These calculated values have been blurred a little, so none is exact

Crystal  Symmetry  Case  Functional  Remark  Result
ferroelectric orthorhombic hafnium dioxide  -  Al–Ti defect pair (Al_Hf–Ti_Hf)  approximate hybrid DFT (HSE06)  -  complex binding energy (positive means attraction) for Al_Hf[−] + Ti_Hf[0] -> (Al_Hf-Ti_Hf)[−] -0.03 eV
cubic zinc telluride  -  N–vacancy defect pair (N_Te–V_Zn)  approximate hybrid DFT (HSE06)  N_Te–v_Zn(+2) can rearrange into a lower defect; the host may rearrange around N_Te–v_Zn(+2); N_Te–v_Zn can rearrange into a lower defect  complex binding energy (positive means attraction) for N_Te[−] + V_Zn[0] + 3 h⁺ -> (N_Te-V_Zn)[2+] 0.5 eV
elemental silicon-I  -  B–Zn defect pair (B_Si–Zn_Si)  approximate hybrid DFT (HSE06)  -  complex binding energy (positive means attraction) for B_Si[−] + Zn_Si[−] -> (B_Si-Zn_Si)[2−] -0.22 eV
sapphire (aluminium oxide)  -  Cl–Zr defect pair (Cl_O–Zr_Al)  approximate hybrid DFT (HSE06)  -  complex binding energy (positive means attraction) for neutral defects 1.64 eV
Si2N2O  Cmc21  Al on Si's site next to a vacancy of N  approximate hybrid DFT (HSE06)  Al_Si–v_N can rearrange into a lower defect; v_N(0) can rearrange into a lower defect; v_N can rearrange into a lower defect  complex binding energy (positive means attraction) for neutral defects 3.52 eV
α-quartz silicon dioxide  No. 154  oxygen–silicon divacancy (V_O–V_Si)  approximate hybrid DFT (HSE06)  a lower state of v_O–v_Si(+2) may be missing; v_O–v_Si(+2) may not be converged  complex binding energy (positive means attraction) for V_O[2+] + V_Si[0] -> (V_O-V_Si)[2+] 3.3 eV
hexagonal lanthanum(III) oxide  No. 164  Hf–Hf defect pair (Hf_La–Hf_La)  approximate hybrid DFT (HSE06)  -  complex binding energy (positive means attraction) for Fermi level in the middle of the gap 0.16 eV
zinc-blende carborundum  -  B–P defect pair (B_C–P_Si)  approximate hybrid DFT (HSE06)  -  complex binding energy (positive means attraction) for B_C[−] + P_Si[+] -> (B_C-P_Si)[0] 1.55 eV
wurtzite gallium(III) nitride  No. 186  Li–Li defect pair (Li_Ga–Li_i)  approximate hybrid DFT (HSE06)  -  complex binding energy (positive means attraction) for Li_Ga[2−] + Li_i[+] -> (Li_Ga-Li_i)[−] 1.73 eV
wurtzite zinc(II) oxide  -  Ag–Zn defect pair (Ag_Zn–Zn_i)  approximate hybrid DFT (HSE06)  -  complex binding energy (positive means attraction) for neutral defects 3.26 eV
2H-tungsten(IV) selenide  No. 194  Re–H defect pair (Re_W–H_i)  approximate hybrid DFT (HSE06)  the donor level of Re_W is probably too deep  complex binding energy (positive means attraction) for Re_W[0] + H_i[+] -> (Re_W-H_i)[+] 0.33 eV
β-gallia  No. 12  Ca–Si defect pair (Ca_Ga–Si_Ga)  approximate hybrid DFT (HSE06)  -  complex binding energy (positive means attraction) for Ca_Ga[−] + Si_Ga[+] -> (Ca_Ga-Si_Ga)[0] 0.68 eV